# Properties predicted by machine learning

Compound & Functional & Remark & Hole barrier from the first layer into the second [eV] \\
\hline
Ga$_{0.5}$In$_{0.5}$P/aluminum arsenide heterostructure, strained to InP (001) & ML-HSE06 + spin-orbit coupling & this method failed a lab check & 0.12 \\
GaP0.9375Sb0.0625/In0.125Ga0.875As0.25P0.75 on GaAs(001) & ML-HSE06 + spin-orbit coupling & this method failed a lab check & 0.09 \\
In0.5Ga0.5Sb/In0.5625Ga0.4375Sb on InP0.5625Sb0.4375(110) & ML-HSE06 + spin-orbit coupling & this method failed a lab check & -0.03 \\
aluminum phosphide/MgSe$_{0.1875}$S$_{0.8125}$ heterostructure, strained to GaAs$_{0.875}$P$_{0.125}$ (001) & ML-HSE06 + spin-orbit coupling & this method failed a lab check & 1.49 \\
In0.3125Ga0.6875As0.3125Sb0.6875/Al0.4375Ga0.5625Sb on AlSb(001) & ML-HSE06 + spin-orbit coupling & this method failed a lab check & 0.12 \\
Al$_{0.1875}$In$_{0.8125}$As/InSb$_{0.0625}$As$_{0.9375}$ heterostructure, strained to Al$_{0.9375}$Ga$_{0.0625}$Sb (001) & ML-HSE06 + spin-orbit coupling & this method failed a lab check & -0.07 \\
Cd$_{0.6875}$Zn$_{0.3125}$Se/In$_{0.6875}$Ga$_{0.3125}$As$_{0.375}$P$_{0.625}$ heterostructure, strained to GaSb (001) & ML-HSE06 + spin-orbit coupling & this method failed a lab check & -0.66 \\
In0.5Al0.125Ga0.375As/In0.125Al0.875As0.5625Sb0.4375 on InP(001) & ML-HSE06 + spin-orbit coupling & this method failed a lab check & -0.08 \\
ZnSe/In0.625Al0.3125Ga0.0625As on GaAs(001) & ML-HSE06 + spin-orbit coupling & this method failed a lab check & -0.97 \\
GaSb$_{0.0625}$As$_{0.9375}$/germanium heterostructure, strained to Si (001) & ML-HSE06 + spin-orbit coupling & this method failed a lab check & -0.47 \\
germanium/ZnSe$_{0.6875}$S$_{0.3125}$ heterostructure, strained to ZnSe (001) & ML-HSE06 + spin-orbit coupling & this method failed a lab check & 1.61 \\
GaP0.625Sb0.375/Zn0.0625Mg0.9375S on GaAs(001) & ML-HSE06 + spin-orbit coupling & this method failed a lab check & 2.54 \\